Surrogate-model predictions

{"compound": "HfO2", "space_group": "Pca21", "system": "Sn substituting for Hf with one N atom in place of a host O atom as its nearest neighbour", "method": "ML-HSE06", "remark": "shallow levels aren't counted", "transition level above valence band (+1/-1) [eV]": 1.9}
{"compound": "SiC", "space_group": "F-43m", "system": "La_C–V_C complex [-2], 3C", "method": "surrogate r2SCAN", "kinetic barrier to long-range diffusion [eV]": 4.89}
{"compound": "Al2O3", "space_group": "R-3c", "system": "vacancy-mediated arsenic diffusion, corundum, on Al's site, paired with a vacancy of Al, charge -1", "method": "ML-estimated HSE06", "energy barrier for diffusion (excluding formation) [eV]": 2.58}
{"compound": "monoclinic ZrO2", "system": "Si on Zr's site next to W on Zr's site", "method": "surrogate HSE06", "Fermi-level-dependent binding energy at the host's own trapped hole's level [eV]": 0.26}
{"compound": "Si", "space_group": "Fd-3m", "system": "interstitial Ti diffusion, diamond-cubic, charge +2", "method": "ML-predicted r2SCAN", "migration energy [eV]": 1.58}
{"compound": "wurtzite GaN", "space_group": "P63mc", "system": "As_N substitutional defect paired with Nb occupying one Ga site at nearest-neighbour distance", "method": "ML-estimated HSE06", "stabilization energy of the pair in As_N(0) + Nb_Ga(0) → As_N–Nb_Ga(0) [eV]": 0.45}
{"compound": "Ga2O3", "system": "interstitial Ta atom with charge +2, β-phase", "method": "estimated r2SCAN", "long-range migration barrier [eV]": 1.13}